Wherever a method is named below, the value is a machine-learned estimate of what it would give, not a calculation or measurement. Some random noise has been added.

The short answer is that the ML-estimated r²SCAN interfacial work of separation (both surfaces relaxed, impurity retained by the one that binds it more strongly) for Ir(001) bonded to Ni2Si(210) with hydrogen impurities at 8.1e14 cm⁻² in between (remark: not checked against measurements) is about 2.9 J m⁻².
ML-estimated HSE06 binding energy (positive if they attract) (between neutral defects) for the complex formed by the Cu interstitial and the Cl interstitial in zinc-blende GaAs: 0.6 eV.
Going by ML-estimated HSE06, the binding energy (positive if they attract) (between neutral defects) for the Cd-Co pair ($\mathrm{Cd_{B}}$–$\mathrm{Co_{B}}$) in zinc-blende boron arsenide should be 0.8 eV.
Within the ML-estimated HSE06 approximation, the E_bind (neutral defects, isolated defects minus complex) for Al on Ge's site next to N on Ge's site in zinc-blende SiGe (F-43m, an ordered alloy) takes the value about 1.4 eV.
What does ML-estimated HSE06 give for the binding energy (positive if they attract) (between neutral defects) of a copper–tin defect pair (Cu(i)–Sn(Ti)) in rutile (TiO2)? about 0.05 eV.
Question: For the Na(110)/Si-terminated CoSi(111) interface with a sheet density of 1.1e15 carbon atoms per cm² (remark: not checked against measurements), what is the relaxed film-substrate work of separation in ML-estimated r²SCAN? Answer: about 0.9 J m⁻².
Within ML-estimated HSE06, the neutral-pair binding energy (positive when the pair is more stable than its separate neutral parts) for a defect pair in single-layer MoSe2 with an added boron atom on top of the layer next to titanium substituting for Mo comes to 1.6 eV.
